Zr2VSi6 [R-3m]; ML-r2SCAN meta-GGA; resistivity ρ at 300 K 24 uOhm cm
Nb2VGe2N [P-3m1]; ML-r2SCAN meta-GGA; resistivity ρ at 300 K 50 uOhm cm
intermetallic ThZr2 [P6/mmm]; ML-PBEsol with spin–orbit coupling; resistivity ρ at 300 K 45 uOhm cm
intermetallic LiCa4In3 [R-3m]; ML-r2SCAN meta-GGA; resistivity ρ at 300 K 36 uOhm cm
Cs2CaAlTeIr4O18 [R3m]; ML-r2SCAN meta-GGA; resistivity ρ at 300 K 126 uOhm cm
strontium yttrium nickel germanide (SrY2Ni4Ge5) [Im-3]; ML-r2SCAN meta-GGA; resistivity ρ at 300 K 49 uOhm cm
zirconium chromium boride (ZrCr2B4) [Immm]; ML-r2SCAN meta-GGA; resistivity ρ at 300 K 26 uOhm cm
intermetallic Cr5Mg4 [I4/mmm]; ML-DFT (PBEsol); resistivity ρ at 300 K 37 uOhm cm
zirconium chloride (ZrCl3) [P63/mcm]; ML-PBEsol with spin–orbit coupling; resistivity ρ at 300 K 98 uOhm cm
intermetallic TiZn2 [Fd-3m]; ML-r2SCAN meta-GGA; resistivity ρ at 300 K 27 uOhm cm
S2YSb [P63/mmc]; ML-r2SCAN meta-GGA; resistivity ρ at 300 K 37 uOhm cm
lithium calcium titanium nitride (Li5Ca3Ti3N5) [Pmmm]; ML-DFT (PBEsol); resistivity ρ at 300 K 21 uOhm cm
Ba6ZrBi9As3Pd14 [Pc]; ML-r2SCAN meta-GGA; resistivity ρ at 300 K 72 uOhm cm
TiSiTc2Mo2W8 [Fm-3m]; ML-PBEsol with spin–orbit coupling; resistivity ρ at 300 K 19 uOhm cm
titanium cadmium carbide (Ti2Cd2C3) [P63/mmc]; ML-r2SCAN meta-GGA; resistivity ρ at 300 K 23 uOhm cm
intermetallic LaZnAl [Pnma]; ML-r2SCAN meta-GGA; resistivity ρ at 300 K 87 uOhm cm